Rough figures, taken from calculations and perturbed at random

* 4H-SiC in P63mc, B on Si's site next to interstitial O: approximate HSE06 (remark: B_Si–O_i can rearrange into a lower defect) (0/-) level relative to the valence band maximum 0.82 eV
* beta-Si3N4 in P63/m, Al on Si's site next to Mg on Si's site: approximate HSE06 (2-/3-) level relative to the valence band maximum 2.39 eV
* zinc-blende GaP in F-43m, Mg on Ga's site next to a vacancy of P: approximate HSE06 (2+/0) level relative to the valence band maximum 0.56 eV
* zinc-blende AsGa, pair made of a vacant arsenic site and a gallium antisite on the arsenic site: approximate HSE06 (remark: Ga_As–v_As can rearrange into a lower defect) (+/0) level relative to the valence band maximum 0.57 eV
* anatase TiO2 in I41/amd, Al on Ti's site next to N on O's site: approximate HSE06 (4+/+) level relative to the valence band maximum 2.95 eV
* alpha-Al₂O₃ in No. 167, pair made of zirconium substituting for aluminum and calcium substituting for aluminum: approximate HSE06 (-/2-) level relative to the valence band maximum 8.29 eV
* Si2N2O in Cmc21, vacancy of Si next to interstitial H: approximate HSE06 (remark: v_Si–H_i(-3) may not be converged) (2-/3-) level relative to the valence band maximum 3.53 eV
* c-Si, pair made of substitutional sulfur and substitutional platinum: approximate HSE06 (0/2-) level relative to the valence band maximum 1.31 eV
* zinc-blende InP in No. 216, pair made of a vacant indium site and tin substituting for indium: approximate HSE06 (remark: Sn_In–v_In(0) can rearrange into a lower defect; Sn_In–v_In can rearrange into a lower defect) (0/-) level relative to the valence band maximum 0.88 eV
* cubic In₂O₃, pair made of molybdenum substituting for indium and hafnium substituting for indium: approximate HSE06 (remark: Hf_In–Mo_In(+4) may not be converged) (4+/3+) level relative to the valence band maximum 1.05 eV
* hexagonal GaN, pair made of lithium substituting for gallium and carbon substituting for nitrogen: approximate HSE06 (remark: C_N–Li_Ga can rearrange into a lower defect) (+/2-) level relative to the valence band maximum 1.47 eV
* hafnium oxide HfO₂ in No. 29, pair made of lanthanum substituting for hafnium and aluminum substituting for hafnium: approximate HSE06 (remark: the host may rearrange around Al_Hf–La_Hf(+1); the host may rearrange around Al_Hf–La_Hf(0)) (+/0) level relative to the valence band maximum 0.43 eV
* monoclinic O₂Zr in No. 14, pair made of titanium substituting for zirconium and germanium substituting for zirconium: approximate HSE06 (2-/3-) level relative to the valence band maximum 3.92 eV
* wurtzite AlN in P63mc, Ga on Al's site next to Ti on Al's site: approximate HSE06 (+/0) level relative to the valence band maximum 3.4 eV
* HfZrO4 in Pc, C on O's site next to Y on Zr's site, an ordered alloy: approximate HSE06 (-/2-) level relative to the valence band maximum 3.55 eV
* quartz (O₂Si) in No. 154, pair made of zirconium substituting for silicon and carbon substituting for oxygen: approximate HSE06 (remark: C_O–Zr_Si(-1) has rearranged away from the named sites) (0/-) level relative to the valence band maximum 3.9 eV
* zircon (O₄SiZr), pair made of a vacant zirconium site and phosphorus substituting for silicon: approximate HSE06 (remark: P_Si–v_Zr can rearrange into a lower defect) (-/3-) level relative to the valence band maximum 1.47 eV
* zinc-blende SiGe in F-43m, P on Ge's site next to interstitial O, an ordered alloy: approximate HSE06 (+/-) level relative to the valence band maximum 1.77 eV
* wurtzite BeO in P63mc, vacancy of Be next to a vacancy of Be: approximate HSE06 (remark: v_Be–v_Be(-3) may not be converged; v_Be–v_Be(-4) may not be converged; v_Be–v_Be can rearrange into a lower defect) (3-/4-) level relative to the valence band maximum 4.1 eV
* HfSiO4 in I41/amd, vacancy of O next to interstitial H: approximate HSE06 (-/2-) level relative to the valence band maximum 6.17 eV
* rhombohedral AlLaO₃, magnesium substituting for aluminum: approximate HSE06 (+/0) level relative to the valence band maximum 0.35 eV
* diamond-cubic Ge in No. 227, boron–vacancy pair: approximate HSE06 (0/-) level relative to the valence band maximum 0.26 eV
* beta-Ga2O3 in C2/m, N on O's site next to Si on Ga's site: approximate HSE06 (remark: the host may rearrange around N_O–Si_Ga(+6); N_O–Si_Ga(+6) may not be converged; N_O–Si_Ga(+5) is lower with its parts further apart; N_O–Si_Ga(+5) has rearranged away from the named sites; the host may rearrange around N_O–Si_Ga(+5); N_O–Si_Ga(+5) may not be converged) (6+/5+) level relative to the valence band maximum 0.13 eV
* rutile SnO2 in P42/mnm, O vacancy: approximate HSE06 (+/0) level relative to the valence band maximum 2.06 eV
* diamond (C), pair made of substitutional phosphorus and substitutional nitrogen: approximate HSE06 (2+/+) level relative to the valence band maximum 2.31 eV
* GaSb-I, pair made of a gallium antisite on the antimony site and a gallium antisite on the antimony site: approximate HSE06 (remark: at or just beyond a band edge in HSE06) (3-/4-) level relative to the valence band maximum 0.93 eV
* indium gallium zinc oxide InGaZnO₄ in No. 10, pair made of a vacant oxygen site and hafnium substituting for indium, compositionally ordered alloy: approximate HSE06 (3+/+) level relative to the valence band maximum 3.03 eV
* rock-salt MgO, pair made of aluminum substituting for magnesium and aluminum substituting for magnesium: approximate HSE06 (remark: at or just beyond a band edge in HSE06) (2+/0) level relative to the valence band maximum 6.58 eV
* C-type O₃Sc₂, nitrogen substituting for oxygen: approximate HSE06 (2+/0) level relative to the valence band maximum 1.71 eV
* hexagonal La2O3 in P-3m1, Si on La's site next to Si on La's site: approximate HSE06 (remark: the host may rearrange around Si_La–Si_La(-2)) (0/2-) level relative to the valence band maximum 4.73 eV
* cubic O₃Y₂, pair made of nitrogen substituting for oxygen and germanium substituting for yttrium: approximate HSE06 (remark: some electrons of Ge_Y–N_O(-3) may be the host's own) (2-/3-) level relative to the valence band maximum 5.77 eV
* BN in F-43m, Be on B's site next to Be on B's site: approximate HSE06 (remark: a level of Be_B–Be_B(0) may be missing) (0/-) level relative to the valence band maximum 0.57 eV